Rough figures, taken from calculations and perturbed at random.

The entry for the C-segregated Σ5(210) GB of Cu (2-fold cell, interstitial position 1) records the approximate r²SCAN (Ansatz, on a learned potential's structure, mesh ang: 32) segregation energy per defect as -0.55 eV.
Turning to the B1 MgO(100)/trigonal Ge2Sb2Te5(0001) heterojunction, the approximate r²SCAN+rVV10 with HSE06 band edges band offset CBM(MgO) − CBM(Ge2Sb2Te5) amounts to about 4.75 eV.
When argon interstitial migration in θ-alumina (neutral) is treated with approximate r²SCAN, the upper limit of the migration energy within the (1 0 0) plane is 3.27 eV.
With the approximate r²SCAN functional, the 3D migration barrier for W migration by the interstitial mechanism in Y2O3 (Ia-3, bixbyite, charge +6) (remark: In r2SCAN a form with the displaced host atom further from the guest, or the host further rearranged, lies up to 0.9 eV below the lowest compact form) works out to 1.70 eV.
Note that the approximate HSE06+SOC band offset VBM(GaAs0.125Sb0.875) − VBM(GaSb) for GaAs0.125Sb0.875/GaSb, strained to InAs (001) is about 0.2 eV.
Applied to interstitial O at the Si/Si0.75Ge0.25(001) interface (0.83 × 10¹⁴ atoms per square centimeter) (remark: the alloy is an ordered stand-in; a nearly equal site gives another shift), approximate r²SCAN gives the dopant segregation energy (interface minus Si bulk) as about 0.0 eV.
For the Cu Σ27(115) GB with C segregated to both interstitial position 1 and the large-volume substitutional site in the 2× supercell, approximate r²SCAN gives the segregation energy per defect as -1.1 eV.
Approximate r²SCAN+rVV10 puts the interfacial work of separation for tetragonal AlInAs2(100) [zincblende (110)]/orthorhombic CaB2O4(001) at about 0.62 J/m².
Estimated (+5/+4) defect level above the top of the valence band for C on O's site next to Nb on Hf's site in monoclinic HfO2 (P21/c) (remark: C_O–Nb_Hf(+5) may not be converged) (approximate HSE): 2.18 eV.
